Estimates for ideal, clean interfaces

Ni<sub>3</sub>Sn<sub>4</sub> (100) [C2/m] deposited on Be (10-11) [P6<sub>3</sub>/mmc] by surrogate r²SCAN+rVV10 -> W<sub>sep</sub> 2.7 J m⁻²
PbTiO<sub>3</sub> (100) [P4mm] deposited on TlBr (100) [Pm-3m] by surrogate r²SCAN+rVV10 -> W<sub>sep</sub> 0.5 J m⁻²
I4/mmm Gd2BiO2(001) on Fm-3m PtSn2(110) by surrogate r²SCAN+rVV10 -> W<sub>sep</sub> 2 J m⁻²
Fm-3m DyH2(111) on Fm-3m TiC(100) by surrogate r²SCAN+rVV10 -> W<sub>sep</sub> 2.1 J m⁻²
Sb (0001) [R-3m] deposited on Hf<sub>3</sub>Te<sub>2</sub> (001) [I4/mmm] by surrogate r²SCAN+rVV10 -> W<sub>sep</sub> 0.3 J m⁻²
Pt (111) [Fm-3m] deposited on Ca<sub>2</sub>Ga<sub>2</sub>O<sub>5</sub> (010) [Ima2] by surrogate r²SCAN+rVV10 (remark: this method failed a lab check: work of separation) -> W<sub>sep</sub> 1.6 J m⁻²
CaSnO<sub>3</sub> (10-14) [R-3] deposited on Ba<sub>3</sub>As<sub>2</sub>O<sub>8</sub> (01-12) [R-3m] by surrogate r²SCAN+rVV10 -> W<sub>sep</sub> 1.1 J m⁻²
LaRh (010) [Cmcm] deposited on BiI<sub>3</sub> (01-12) [R-3] by surrogate r²SCAN+rVV10 (remark: this method failed a lab check: work of separation) -> W<sub>sep</sub> 1.5 J m⁻²